single-layer HfS2 supported on Mo (111)
functional: ML-r²SCAN+rVV10
unrelaxed work of separation: 2.15 J/m²

monolayer PbI2 on HfSiS
functional: ML-r²SCAN+rVV10
unrelaxed work of separation: 0.23 J/m²

single-layer PdSe2 supported on Rh (111)
functional: ML-r²SCAN+rVV10
unrelaxed work of separation: 2.66 J/m²

single-layer arsenene supported on Sn (101)
functional: ML-r²SCAN+rVV10
unrelaxed work of separation: 0.39 J/m²

single-layer PdS2 supported on Pt (111)
functional: ML-r²SCAN+rVV10
unrelaxed work of separation: 1.49 J/m²

single-layer antimonene supported on Co (10-10)
functional: ML-r²SCAN+rVV10
unrelaxed work of separation: 2.33 J/m²

single-layer ZrS2 supported on Cu (111)
functional: ML-r²SCAN+rVV10
unrelaxed work of separation: 1.16 J/m²

single-layer ZrS3 supported on Au (110)
functional: ML-r²SCAN+rVV10
unrelaxed work of separation: 0.71 J/m²

single-layer HfS2 supported on Cu (110)
functional: ML-r²SCAN+rVV10
unrelaxed work of separation: 1.13 J/m²

single-layer SnS supported on Bi (0001)
functional: ML-r²SCAN+rVV10
unrelaxed work of separation: 0.38 J/m²

single-layer SnO supported on In (101)
functional: ML-r²SCAN+rVV10
unrelaxed work of separation: 0.37 J/m²

single-layer BiOI supported on TiTe2
functional: ML-r²SCAN+rVV10
unrelaxed work of separation: 0.22 J/m²

single-layer phosphorene supported on AuIn2 (111)
functional: ML-r²SCAN+rVV10
unrelaxed work of separation: 0.59 J/m²

single-layer WSi2N4 supported on NbN (100)
functional: ML-r²SCAN+rVV10
unrelaxed work of separation: 0.57 J/m²

monolayer GaSe on Zr(0001)
functional: ML-r²SCAN+rVV10
unrelaxed work of separation: 4.58 J/m²

single-layer MoS2 supported on NiTe2
functional: ML-r²SCAN+rVV10
unrelaxed work of separation: 0.30 J/m²

single-layer MoSSe (Se side down) supported on Fe (110)
functional: ML-r²SCAN+rVV10
unrelaxed work of separation: 1.38 J/m²

monolayer Bi2Se3 on W(100)
functional: ML-r²SCAN+rVV10
unrelaxed work of separation: 5.32 J/m²

monolayer SnS2 on TaS2
functional: ML-r²SCAN+rVV10
unrelaxed work of separation: 0.24 J/m²

single-layer MoSi2N4 supported on NiSi2 (111)
functional: ML-r²SCAN+rVV10
unrelaxed work of separation: 0.31 J/m²

monolayer GaS on Y(10-10)
functional: ML-r²SCAN+rVV10
unrelaxed work of separation: 6.24 J/m²

single-layer WSSe (S side down) supported on VTe2
functional: ML-r²SCAN+rVV10
unrelaxed work of separation: 0.29 J/m²

single-layer MoSSe (Se side down) supported on Pb (110)
functional: ML-r²SCAN+rVV10
unrelaxed work of separation: 0.42 J/m²

monolayer PdS2 on Sb(01-12)
functional: ML-r²SCAN+rVV10
unrelaxed work of separation: 0.36 J/m²